Estimated by a model fitted to DFT

surrogate r2SCAN+rVV10 predicts that orthorhombic Y3Ge5(011) on top of fcc Al(100) has a work per unit area to separate the interface into two free surfaces of 1.8 J/m2.
surrogate r2SCAN+rVV10 gives orthorhombic Fe3Al2Si4(010) on top of tetragonal HfO2(100) (remark: this method failed a lab check: work of separation) a work per unit area to separate the interface into two free surfaces of 2.58 J/m2.
surrogate r2SCAN+rVV10 gives cubic MgAu(110) on top of orthorhombic AuSn4(001) a work per unit area to separate the interface into two free surfaces of 1.2 J/m2.
surrogate r2SCAN+rVV10 predicts that SiC(110) (F-43m) on top of tetragonal Sr3Ti2O7(001) has a work per unit area to separate the interface into two free surfaces of 1.48 J/m2.